Estimates from a network trained on simulations for known or invented materials (not first-principles results):

We ran ML-HSE06 on La₃UO₈ (Cmcm) and found that its predicted lowest direct bandgap including spin-orbit interaction is 2.93 eV.

When Sr₄Nb₂WO₁₂ (R3m) is calculated with ML-HSE06, the predicted lowest direct bandgap including spin-orbit interaction is 4.05 eV.

When Hf₃ZrC₄O₁₂ (P2₁/c) is calculated with ML-r²SCAN, the predicted lowest direct bandgap including spin-orbit interaction is 3.22 eV.

We ran ML-HSE06 on C₂H₆Cl₄OSe (P2₁/c) and found that its predicted lowest direct bandgap including spin-orbit interaction is 3.87 eV.

We ran ML-r²SCAN+rVV10 on In₃Hg₂Pb₃I₉Br₄ (R3̄) and found that its predicted lowest direct bandgap including spin-orbit interaction is 1.80 eV.

When K₄Cu₂BiAs (Amm2) is calculated with ML-HSE06, the predicted lowest direct bandgap including spin-orbit interaction is 1.69 eV.

We ran ML-HSE06 on NaAl₄In₃Te₂S₆ (C2/c) and found that its predicted lowest direct bandgap including spin-orbit interaction is 2.03 eV.

We ran ML-HSE06 on Rb₄Na₆Mg₅Te₁₀ (P6̄c2) and found that its predicted lowest direct bandgap including spin-orbit interaction is 2.52 eV.

We ran ML-r²SCAN+rVV10 on Rb₉Sr₁₂Sb₅As₆ (P6̄2m) and found that its predicted lowest direct bandgap including spin-orbit interaction is 0.93 eV.

When NaK₂Ag₃Sb₂ (R3̄m) is calculated with ML-HSE06, the predicted lowest direct bandgap including spin-orbit interaction is 1.23 eV.

When TlRa₃IrO₆ (R3̄c) is calculated with ML-r²SCAN, the predicted lowest direct bandgap including spin-orbit interaction is 0.47 eV.

When Na3BiSe3 (P1) is calculated with ML-GW (G₀W₀@r²SCAN), the predicted lowest direct bandgap including spin-orbit interaction is 2.62 eV.

When BaNb₂O₄ (P2₁2₁2₁) is calculated with ML-r²SCAN, the predicted lowest direct bandgap including spin-orbit interaction is 1.12 eV.

We ran ML-HSE06 on KLiMnAs₂O₆ (P2₁) and found that its predicted lowest direct bandgap including spin-orbit interaction is 4.61 eV.

When Rb₂HgSnS₄ (Pmn2₁) is calculated with ML-r²SCAN+rVV10, the predicted lowest direct bandgap including spin-orbit interaction is 2.05 eV.

We ran ML-r²SCAN+rVV10 on FrAuSiC₃ (P2₁/c) and found that its predicted lowest direct bandgap including spin-orbit interaction is 1.58 eV.

We ran ML-HSE06 on Sc₃BiO₃ (C2/m) and found that its predicted lowest direct bandgap including spin-orbit interaction is 0.87 eV.

We ran ML-r²SCAN+rVV10 on Rb₂CeYSe₄ (Pm) and found that its predicted lowest direct bandgap including spin-orbit interaction is 0.83 eV.

We ran ML-HSE06 on Bi₃Ta₂O₂N₅ (P1̄) and found that its predicted lowest direct bandgap including spin-orbit interaction is 2.01 eV.

We ran ML-HSE06 on AtBr (Cmc2₁) and found that its predicted lowest direct bandgap including spin-orbit interaction is 1.65 eV.

When AgBiZn2Br8 (P-1) is calculated with ML-r²SCAN+rVV10, the predicted lowest direct bandgap including spin-orbit interaction is 1.85 eV.

We ran ML-HSE06 on MgCdSeS (P1̄) and found that its predicted lowest direct bandgap including spin-orbit interaction is 2.60 eV.

When Na₈Pd₄TeS₇ (Pm) is calculated with ML-HSE06, the predicted lowest direct bandgap including spin-orbit interaction is 1.78 eV.

When Sr2ThO4 (Pnnm) is calculated with ML-HSE06, the predicted lowest direct bandgap including spin-orbit interaction is 4.94 eV.

When C₂H₈Cl₆CuNZr (P2₁/c) is calculated with ML-r²SCAN+rVV10, the predicted lowest direct bandgap including spin-orbit interaction is 2.21 eV.

We ran ML-r²SCAN on Nd₃NiGaSe₇ (P6₃) (remark: 4f levels left out) and found that its predicted lowest direct bandgap including spin-orbit interaction is 1.29 eV.

We ran ML-HSE06 on Fr₃TaF₈ (I4̄2m) and found that its predicted lowest direct bandgap including spin-orbit interaction is 6.95 eV.

When SiMoSe₂S₂ (P6̄m2) is calculated with ML-r²SCAN+rVV10, the predicted lowest direct bandgap including spin-orbit interaction is 1.14 eV.

We ran ML-r²SCAN on NaTl₃Cr₂O₈ (P6₃mc) and found that its predicted lowest direct bandgap including spin-orbit interaction is 2.67 eV.

We ran ML-HSE06 on TlTaO4 (Cm) and found that its predicted lowest direct bandgap including spin-orbit interaction is 3.14 eV.

When Al₂TlGa₇W₂O₂₀ (R3c) is calculated with ML-HSE06, the predicted lowest direct bandgap including spin-orbit interaction is 3.93 eV.

We ran ML-GW (G₀W₀@r²SCAN) on Li₆ZnCd₂Ge₃S₁₂ (P3m1) and found that its predicted lowest direct bandgap including spin-orbit interaction is 3.25 eV.